Ti2AgSb4 (titanium silver antimonide) (space group P-4m2) / ML-r2SCAN+rVV10 / L* value: 78.3
intermetallic Zn2SnGa (space group R-3m) / ML-DFT (r2SCAN) / modulus of elasticity: 61 GPa
SrZrPd2Sb2 (strontium zirconium palladium antimonide) (space group I-42d) / ML-r2SCAN + SOC / α (VB spin splitting): 0.1359 eV Å
Sr2Pd3RhSe4 (strontium palladium rhodium selenide) (space group P-4m2) / ML-DFT (r2SCAN) / volume-normalized absorption cross section of a small nanosphere in water (400–700 nm): 25.6 μm²/μm³
Fe2SiSnB2Mo2O14 (space group R-3) / ML-r2SCAN+U and HSE06 / band strength A of the most intense IR absorption: 6130 km/mol
AlGaAs (93.75% Al)/Ge heterojunction on a (001) GaAs substrate / ML-HSE06 + SOC / predicted band gap Eg of the first layer: 1.96 eV
H9N (space group Cmcm) / ML-DFT (r2SCAN) / magnetic moment: 0.000 μ_B/atom
NbO3Br (space group P212121) / ML-r2SCAN+rVV10 shifted to the HSE06 gap / Δn(589 nm): 0.40
ScTa2O9 (scandium tantalum oxide) (space group P1) / ML-r2SCAN + SOC / r2SCAN Eg w/ SOC: 1.14 eV
La3AuGeS7 (space group P63) / ML-DFT (r2SCAN) / wavenumber ν̃ of the most intense IR line: 231 cm^-1
a-Si0.69Al0.2Zr0.11O0.87N0.69 / ML-r2SCAN with HSE06's shift (remark: a learned potential made the glass; this method failed a lab check) / RI at 633 nm: 1.863
P63/mmc Zr(10-11) on R-3c CaCO3(10-11) / ML-r2SCAN+rVV10 with HSE06 band edges (remark: this method failed a lab check) / p-SBH: 5.14 eV
Li2UO3 (lithium uranium oxide) (space group Cmmm) / ML-r2SCAN shifted to the HSE06 gap / birefringence in the long-wavelength limit: 0.172
Rb2Bi3MoPb2F18 (space group Cm) / ML-r2SCAN+U / magnon bandwidth W: 0.26 meV
Y2Ru3PdGe4 (yttrium ruthenium palladium germanide) (space group P-4m2) / ML-DFT (r2SCAN) / D(EF) with spin-orbit interaction: 0.452 per eV per atom
TlSi2(PO4)3 (space group R-3c), temp. 300 K / ML-DFT (r2SCAN) / thermal diffusivity α (lattice only): 1.35 mm²/s